Surrogate-model predictions

Q: What does ML-estimated DFT-HSE06 give for the Liᵢ–Beᵢ center in Ge?
A: The pairing energy (Beᵢ[0] + Liᵢ[+] → (Beᵢ-Liᵢ)[+], energy released on pairing) is 0.51 eV.

Task: estimate the ML-estimated DFT-HSE06 result for the Clᵢ–Vac(Al) center in AlAs (aluminum arsenide).
Answer: pairing energy (Vac(Al)[3-] + Clᵢ[+] → (Vac(Al)-Clᵢ)[2-], energy released on pairing) 2.38 eV

Q: What does surrogate DFT-HSE06 give for the Oᵢ–La(Ga) center in InGaZnO₄ (indium gallium zinc oxide) (space group P2/m) (an ordered alloy)?
A: The pairing energy (La(Ga)[0] + Oᵢ[+] → (La(Ga)-Oᵢ)[+], energy released on pairing) is 0.38 eV.

Task: estimate the surrogate DFT-HSE06 result for the S(O)–Re(Al) center in rhombohedral perovskite AlLaO₃.
Answer: pairing energy (Re(Al)[0] + S(O)[0] → (Re(Al)-S(O))[0], energy released on pairing) 0.47 eV

Task: estimate the ML-DFT-HSE06 result for the Li(Hf)–La(Hf) center in monoclinic HfO₂ (space group P2₁/c).
Answer: pairing energy (La(Hf)[0] + Li(Hf)[0] → (La(Hf)-Li(Hf))[0], energy released on pairing) 1.52 eV

Task: estimate the ML-predicted DFT-HSE06 result for the Liᵢ–Vac(Si) center in 4H-SiC.
Answer: pairing energy (Vac(Si)[4-] + Liᵢ[+] → (Vac(Si)-Liᵢ)[3-], energy released on pairing) 4.67 eV

Task: estimate the ML-DFT-HSE06 result for the Na(Si)–Mg(Ge) center in zinc-blende SiGe (space group F-43m) (an ordered alloy).
Answer: pairing energy (Mg(Ge)[2-] + Na(Si)[-] → (Mg(Ge)-Na(Si))[3-], energy released on pairing) 0.25 eV

Q: What does ML-DFT-HSE06 give for Te on O's site next to Ti on Ge's site in α-quartz GeO2 (space group P3121)?
A: The pairing energy (Te(O)[2+] + Ti(Ge)[0] → (Te(O)-Ti(Ge))[2+], energy released on pairing) is 0.95 eV.

Task: estimate the surrogate DFT-HSE06 result for the Ga(Hf)–As(O) center in HfZrO₄ (hafnium zirconium oxide) (space group Pc) (an ordered alloy).
Answer: pairing energy (E_F = E_v + E_g/2, energy released on pairing) 0.77 eV

Task: estimate the estimated DFT-HSE06 result for the Nᵢ–C(Be) center in wurtzite BeO (space group P6₃mc).
Answer: pairing energy (C(Be)[2-] + Nᵢ[-] → (C(Be)-Nᵢ)[3-], energy released on pairing) 2.85 eV

Q: What does ML-DFT-HSE06 give for the N(O)–Ga(Al) center in theta-Al₂O₃ (space group C2/m)?
A: The pairing energy (E_F = E_v + E_g/2, energy released on pairing) is 0.17 eV.

Task: estimate the ML-estimated DFT-HSE06 result for Be on Ti's site next to interstitial F in anatase TiO2 (space group I41/amd).
Answer: pairing energy (E_F = E_v + E_g/2, energy released on pairing) 0.17 eV

Task: estimate the ML-estimated DFT-HSE06 result for Cl on N's site next to Si on Ga's site in wurtzite GaN (space group P63mc).
Answer: pairing energy (Cl(N)[0] + Si(Ga)[+] → (Cl(N)-Si(Ga))[+], energy released on pairing) 0.13 eV

Task: estimate the surrogate DFT-HSE06 result for the Sn(Ca)–Li(Ca) center in CaF₂ (calcium fluoride) (space group Fm-3m).
Answer: pairing energy (n-type limit, E_F = E_c, energy released on pairing) -0.42 eV

Q: What does ML-DFT-HSE06 give for the O(As)–I(As) center in GaAs (gallium arsenide)?
A: The pairing energy (neutral defects, energy released on pairing) is 1.48 eV.

Q: What does ML-DFT-HSE06 give for Ga on P's site next to a vacancy of P in zinc-blende GaP (space group F-43m)?
A: The pairing energy (p-type limit, E_F = E_v, energy released on pairing) is 0.15 eV.